Machine-learning estimates, not calculations

cubic Al(100) on cubic Ca(110) by surrogate r2SCAN+rVV10 → separation work 1.45 J/m²
Fm-3m Ir(111) on P4/mcc NbTe4(100) by surrogate r2SCAN+rVV10 → separation work 1.59 J/m²
cubic Bi2Ir2O7(111) on hexagonal ThNi2(0001) by surrogate r2SCAN+rVV10 → separation work 4.7 J/m²
cubic YZn(100) on monoclinic HfZrO4(001) [ferroelectric hafnia (100)] by surrogate r2SCAN+rVV10 (remark: this method failed a lab check: work of separation) → separation work 3.04 J/m²
cubic FeRh(100) on tetragonal MnPt(110) by surrogate r2SCAN+rVV10 → separation work 3.78 J/m²
I4/mmm TiAl3(101) on Cmcm HfSi2(001) by surrogate r2SCAN+rVV10 → separation work 3.05 J/m²
cubic Mo3Si(111) on tetragonal SrO2(001) by surrogate r2SCAN+rVV10 (remark: this method failed a lab check: work of separation) → separation work 4.45 J/m²
W(110) (Im-3m) on orthorhombic SrSn(010) by surrogate r2SCAN+rVV10 → separation work 1.79 J/m²
orthorhombic TiSi(001) on rhombohedral SrZrN2(10-14) by surrogate r2SCAN+rVV10 (remark: this method failed a lab check: work of separation) → separation work 1.91 J/m²
cubic NdSb(100) on GaSe(0001) (P-6m2) by surrogate r2SCAN+rVV10 (remark: this method failed a lab check: work of separation) → separation work 0.3 J/m²
rhombohedral KLaTe2(01-12) on orthorhombic Mg2SiO4(100) by surrogate r2SCAN+rVV10 → separation work 0.4 J/m²
tetragonal Pd4Se(100) on orthorhombic SrNbO3(100) by surrogate r2SCAN+rVV10 → separation work 2.86 J/m²
Pm-3m Ni3Ge(110) on Fm-3m ScS(100) by surrogate r2SCAN+rVV10 → separation work 2.57 J/m²
P6422 TaSi2(10-10) on R3m CsGeI3(11-20) by surrogate r2SCAN+rVV10 (remark: this method failed a lab check: work of separation) → separation work 1.1 J/m²
Fe(110) on top of BeAl2O4(101) by surrogate r2SCAN+rVV10 (remark: this method failed a lab check: a work of adhesion's change between two substrates) → ideal work of separation (W_sep) 1.5 J/m²
tetragonal Cr5B3(112) on orthorhombic Cu3PSe4(010) by surrogate r2SCAN+rVV10 (remark: this method failed a lab check: work of separation) → separation work 3.04 J/m²
TiSi2(001) (Cmcm) on monoclinic LaVO4(001) by surrogate r2SCAN+rVV10 (remark: this method failed a lab check: work of separation) → separation work 0.86 J/m²
cubic FeCo(110) on tetragonal CoSn2(100) by surrogate r2SCAN+rVV10 → separation work 2.37 J/m²
cubic Ba3SnO(100) on tetragonal ZrS(001) by surrogate r2SCAN+rVV10 → separation work 1 J/m²
P-421m AgYTe2(001) on P213 RuGe(100) by surrogate r2SCAN+rVV10 → separation work 1.31 J/m²
Sc(0001) on top of LaGaO3(100) by surrogate r2SCAN+rVV10 (remark: this method failed a lab check: a work of adhesion's change between two substrates) → ideal work of separation (W_sep) 3.55 J/m²
Pm-3m AuZn(100) on Pnma SrNbO3(100) by surrogate r2SCAN+rVV10 → separation work 1.93 J/m²
R-3m B6As(10-11) on Pna21 BiInO3(010) by surrogate r2SCAN+rVV10 → separation work 2.75 J/m²
trigonal BiPO4(10-10) on rhombohedral Sb2Te2Se(0001) by surrogate r2SCAN+rVV10 → separation work 0.16 J/m²
tetragonal NbAs(001) on cubic K2SnCl6(110) by surrogate r2SCAN+rVV10 (remark: this method failed a lab check: work of separation) → separation work 1.92 J/m²
orthorhombic HfGe2(021) on cubic HoTl(110) by surrogate r2SCAN+rVV10 → separation work 2.01 J/m²
Fm-3m TiN(100) on P63/mmc K3Bi(10-11) by surrogate r2SCAN+rVV10 (remark: this method failed a lab check: work of separation) → separation work 0.43 J/m²
cubic ScF3(100) on tetragonal Ba3TiS5(001) by surrogate r2SCAN+rVV10 → separation work 0.99 J/m²
P4/mmm CoPt(100) on Cmc21 SrBi2Ta2O9(100) by surrogate r2SCAN+rVV10 (remark: this method failed a lab check: work of separation) → separation work 2.1 J/m²
Cmcm CrB(111) on Fd-3m YNi2(100) by surrogate r2SCAN+rVV10 → separation work 3.84 J/m²
cubic PtAl(110) on hexagonal NbN(10-10) by surrogate r2SCAN+rVV10 → separation work 2.03 J/m²
Pm-3m TiTc(111) on Fm-3m Pt(111) by surrogate r2SCAN+rVV10 → separation work 5.24 J/m²